F-43m BP(110) with an Ia-3 Gd2O3(110) overlayer by ML-r2SCAN+rVV10 with HSE06 band edges (remark: 4f levels left out) => CBO (Gd2O3 − BP) 0.86 eV
Fm-3m RaF2(111) on Fm-3m SrO(100) by ML-r2SCAN+rVV10 with HSE06 band edges => CBO (RaF2 − SrO) -0.19 eV
F-43m AlSb(110) with a C2/m Sc2Si2O7(110) overlayer by ML-r2SCAN+rVV10 with HSE06 band edges => CBO (Sc2Si2O7 − AlSb) 0.52 eV
P63mc InN(11-20) with a P-4m2 InGaSb2(100) [zincblende (110)] overlayer by ML-r2SCAN+rVV10 with HSE06 band edges => CBO (InGaSb2 − InN) 0.82 eV
P21/m TiS3(10-1) with an Ibam SiS2(010) overlayer by ML-r2SCAN+rVV10 with HSE06 band edges => CBO (SiS2 − TiS3) 1.54 eV
R-3m RbYS2(10-14) on Pna21 CdP2(100) by ML-r2SCAN+rVV10 with HSE06 band edges => CBO (RbYS2 − CdP2) -0.11 eV
R3m MoS2(0001) with a R-3m SmSI(0001) overlayer by ML-r2SCAN+rVV10 with HSE06 band edges (remark: 4f levels left out) => CBO (SmSI − MoS2) 0.80 eV
Cmce LaOS(201) on Imma Zn2SnO4(010) [spinel (110)] by ML-r2SCAN+rVV10 with HSE06 band edges => CBO (LaOS − Zn2SnO4) 1.65 eV